Crystal & Space group & Case & Method & Remark & Result \\
\hline
As3Te2S & P-3m1 & (10-10) facet & ML-r2SCAN meta-GGA & - & vacuum work function 4.68 eV \\
Hf2B3 & Cmcm & - & ML-r2SCAN meta-GGA & - & direction-averaged coefficient of linear thermal expansion (CLTE) at 300 K 5.5 ×10⁻⁶ K⁻¹ \\
InP/In0.9375Al0.0625As0.1875P0.8125 on AlP(001) & - & - & ML-HSE06 + SOC & this method failed a lab check & electron barrier from InP into In0.9375Al0.0625As0.1875P0.8125 0.00 eV \\
GaPdSc & Pnma & (001) facet & ML-r2SCAN meta-GGA & - & surface energy per unit area 1.62 J/m² \\
Ra2SiO4 & Pnma & - & ML-r2SCAN meta-GGA & - & incompressibility 73 GPa \\
Mo2As2TeSe & P2_1 & (001) facet & ML-r2SCAN+rVV10 & - & surface energy per unit area 0.78 J/m² \\
Ga3GeBiO8 & R3c & - & ML-r2SCAN meta-GGA & - & direction-averaged coefficient of linear thermal expansion (CLTE) at 300 K 5.4 ×10⁻⁶ K⁻¹ \\
SnH4N2S & Pnma & - & ML-HSE06 hybrid DFT & - & estimated E_g 3.29 eV \\
Pb2PtPdCl & C2/c & - & ML-r2SCAN meta-GGA & - & room-temperature resistivity 56 micro-ohm cm \\
Ir7Ni14Fe9 & I4/mmm & (110) facet & ML-r2SCAN meta-GGA & - & vacuum work function 4.77 eV \\
Ba6Pd2Sn & P-31m & - & ML-r2SCAN meta-GGA & - & room-temperature resistivity 95 micro-ohm cm \\
Rh2K4O5 & P-1 & - & ML-r2SCAN meta-GGA & - & high-frequency dielectric constant ε_∞ (r2SCAN) 4.28 \\
monolayer phosphorene on Re(0001) & - & - & ML-r2SCAN+rVV10 with HSE06 band edges & this method failed a lab check & n-type SBH 0.54 eV \\
film of orthorhombic lead(II) oxide (100) on orthorhombic Sr2SnS4 (100) & - & - & ML-r2SCAN+rVV10 with HSE06 band edges & - & hole barrier from PbO into Sr2SnS4 0.16 eV \\
AlGaN2 (0001) with a MgCu2 overlayer & - & - & ML-r2SCAN meta-GGA & - & specific interfacial energy 1.08 J/m² \\
Rb2CoPdF6 & I4/mmm & - & ML-r2SCAN meta-GGA & - & effective hole mass 2.75 m_e \\
melt-quenched amorphous Ge16Sb38Se46 (at.%) & - & - & ML-r2SCAN+rVV10 & a learned potential made the glass & Young's modulus 23.7 GPa \\
ScSiSe3 & R-3 & substitutional Cl impurity at the Se site, optimal growth conditions for forming the defect & ML-r2SCAN+rVV10 with HSE06 band edges & further charges may be stable & formation energy (E_F = E_g/2) 0.62 eV \\
amorphous S oxynitride with 28% N & - & - & ML-r2SCAN meta-GGA & a learned potential made the glass & estimated band gap E_g including band-tail states 2.98 eV \\
C12H12N4O7 & R-3m & - & ML-r2SCAN+rVV10 & - & effective hole mass 8.5 m_e \\
Ir5Rh & Cmmm & (010) surface & ML-r2SCAN meta-GGA & - & surface energy per unit area 2.95 J/m² \\
molybdenum (110) contact to ML h-BN & - & - & ML-r2SCAN+rVV10 with HSE06 band edges & this method failed a lab check & n-type SBH 2.07 eV \\
Y4SnGe2 & I-42d & - & ML-HSE06 hybrid DFT & - & estimated E_g 0.00 eV \\
gallium nitride–amorphous scandium nitride interface & - & - & ML-r2SCAN with hybrid band edges & a learned potential made the glass; this method failed a lab check & CBO (barrier for electrons) 0.23 eV \\